These calculated values have been blurred a little, so none is exact.

According to approximate hybrid DFT (HSE06), the (+/2+) CTL below the CBM for the Zn-C pair (Zn(Al)–C(O)) in alpha-Al2O3 (R-3c) equals about 4.96 eV.
Our approximate hybrid DFT (HSE06) estimate of the (2+/3+) CTL below the CBM for the vacancy-N pair (V(La)–N(O)) in rhombohedral AlLaO3 is about 5.37 eV.
Estimated (+/2+) CTL below the CBM for the O-Hf pair (O(i)–Hf(In)) in indium gallium zinc oxide (InGaZnO4) (P2/m, an ordered alloy) (approximate hybrid DFT (HSE06)): 1.94 eV.
In the approximate hybrid DFT (HSE06) description of Ti at the Mg position in B1 MgO, the (0/+) CTL below the CBM is 0.89 eV.
Approximate hybrid DFT (HSE06) puts the (0/+) CTL below the CBM for the C-C pair (C(Si)–C(O)) in α-quartz O2Si at 4.17 eV.
For the N-Li pair (N(O)–Li(Zn)) in B4 OZn (remark: the host may rearrange around Li_Zn–N_O(+4); the host may rearrange around Li_Zn–N_O(+2)), the (2+/4+) CTL below the CBM expected from approximate hybrid DFT (HSE06) is about 2.1 eV.
With exchange and correlation described by approximate hybrid DFT (HSE06), the (0/+) CTL below the CBM for the O-Fe pair (O(N)–Fe(Ga)) in wurtzite GaN (P6_3mc) is about 1.31 eV.
The entry for the N-Hf pair (N(O)–Hf(Si)) in quartz (O2Si) (P3_221) records the approximate hybrid DFT (HSE06) (−/0) CTL below the CBM as about 4.02 eV.
Question: For the H-vacancy pair (H(i)–V(O)) in monoclinic O2Zr (P2_1/c) (remark: the atom fills the vacancy), what is the (+/3+) CTL below the CBM in approximate hybrid DFT (HSE06)? Answer: 2.91 eV.
For the (0/+) CTL below the CBM for the Zr-Zn pair (Zr(Al)–Zn(Al)) in wurtzite AlN, the approximate hybrid DFT (HSE06) value is 5.4 eV.
